Machine-learning estimates for materials that may not exist (not simulated directly).

Calculations on the CaBa2Ge2 (100) surface (Pnma) (from the bulk band edges) with ML-r2SCAN yield a valence band maximum below the vacuum level of 2.1 eV. With ML-HSE06, we obtain for the BaCl2O6 (100) surface (Fdd2) (from the bulk band edges) a valence band maximum below the vacuum level of 8.5 eV.